formula	symmetry	functional	result
NbAg3S4	P-43m	ML-r²SCAN+rVV10 and r²SCAN	square of the maximum thickness-mode electromechanical coupling factor 0.18 %
C6H7IN2S	P-1	ML-r²SCAN+rVV10 shifted to the HSE06 gap	direct absorption onset at α = 10 μm⁻¹ 3.21 eV